Compound; Symmetry; System; Theory; Remark; Result
Ba2Au5Ga5; Amm2; (102) surface; ML-DFT-r2SCAN; -; γ_surf 0.77 J/m²
P63/mmc MoTe2(0001) on Pm-3m YMg(100), fit 2; -; -; ML-r2SCAN+rVV10; this method failed a lab check; interface separation energy 1.36 J/m²
NaAgCl2; I-42d, tetragonal; -; ML-DFT-r2SCAN; -; formation energy from the elements -1.31 eV/atom
a-ZrO2 with an Y overlayer; -; -; ML-DFT-r2SCAN; a learned potential made the glass; unrelaxed Wad 4.84 J/m²